According to ML-GW (G0W0@HSE06), Ba2Mn4HgSbO12 (space group P-3c1) has a predicted band gap with spin-orbit coupling of 2.5 eV.

According to ML-r²SCAN, SnCoIr (space group Imma) has a reflectance (650 nm) of 58 %.